Every entry in this file is a machine-learned estimate of what the listed functional would return, not a calculated or measured result. Some random noise has been added.

For a complex of an extra Ag atom between lattice sites and substitutional Ti on the Be site at nearest-neighbour separation in BeO, the ML-predicted HSE06 defect-pair binding energy (all species neutral, positive for attraction) is 0.9 eV.
ML-predicted HSE06 binding energy (drop in energy from two distant neutral defects to one neutral pair) for Au at a site normally held by Al next to Na on the La sublattice in rhombohedral LaAlO3: about 1.14 eV.
For an extra Pd atom between lattice sites taken up by the V_Mg defect in MgO, the neutral complex binding energy at the ML-predicted HSE06 level of theory is about 7.6 eV.
Checked the ML-predicted HSE06 pair binding energy (neutral charge states, negative if unbound) for a complex of the vanadium-on-Al substitution and substitutional Au on the Al site at nearest-neighbour separation in AlAs (F-43m) and got about 1.7 eV.
At the ML-predicted HSE06 level, the binding energy (separated minus paired, all defects neutral) for the 1NN complex of an interstitial Ta atom with the Zr_Cd substitutional defect in CdTe is 1.6 eV.
Based on ML-predicted HSE06, the pairing energy (isolated neutral defects minus neutral pair, positive if bound) for an interstitial vanadium atom immediately neighbouring the Ba-on-Si substitution in HfSiO4 is estimated at about 7.7 eV.
Within ML-predicted HSE06, the complex binding energy (sum of the two neutral formation energies minus that of the neutral pair) for vanadium occupying one In site paired with one Bi atom in place of a host P atom at nearest-neighbour distance in InP comes to 0.2 eV.
In the ML-predicted HSE06 description of the Ta-on-In substitution and the V_Ga defect side by side in crystalline InGaZnO4, with Ga and Zn ordered in rows, the pair binding strength (energy by which the neutral pair lies below its separate neutral constituents) is 3.92 eV.
Checked the ML-predicted HSE06 pairwise binding energy for the first-neighbour pair formed by an interstitial S atom and one Al atom in place of a host Sn atom in litharge-type SnO (remark: all defects neutral) and got about 1.53 eV.
The ML-predicted HSE06 pairing energy (isolated neutral defects minus neutral pair, positive if bound) for H at an interstitial site and a single Au interstitial in adjacent positions in the diamond lattice is about 2.4 eV.
Based on ML-predicted HSE06, the neutral complex binding energy for W on the Hf sublattice paired with Cu on the Si sublattice at nearest-neighbour distance in hafnon, HfSiO4 is estimated at 2.8 eV.
